Estimates for ideal, clean interfaces

When B2 NdCd(100) on tetragonal MnIr(101) is calculated with surrogate r2SCAN+rVV10, the work of separation (WoS) is 3.16 J/m2. When trigonal ZrTe₂(0001) on trigonal HfTe₂(0001) is calculated with surrogate r2SCAN+rVV10, the work of separation (WoS) is 0.35 J/m2. We ran surrogate r2SCAN+rVV10 on B1 TbTe(100) on cubic LaNi₂(111) and found that its work of separation (WoS) is 1.4 J/m2. We ran surrogate r2SCAN+rVV10 on I4/m Ti5Se4(100) on R-3m BaGeF6(01-12) (remark: this method failed a lab check: work of separation) and found that its work of separation (WoS) is 0.58 J/m2.